crystal	space group	system	method	remark	result
amorphous Sb12Si5Se65Te18	-	-	ML-HSE06 hybrid DFT	a learned potential made the glass	estimated electronic gap not counting tail states 1.60 eV
vanadium	P63/mmc	Ge as a dilute alloying solute	ML-r2SCAN meta-GGA	-	solution energy relative to the elemental solute -1.36 eV
Tl(0001) on KTaO3(110) (cubic perovskite structure)	-	-	ML-r2SCAN+rVV10	this method failed a lab check	interfacial cleavage energy 0.42 J m-2
CsOs8Ge6As2	P4/mmm	-	ML-r2SCAN meta-GGA	-	estimated band gap 0.00 eV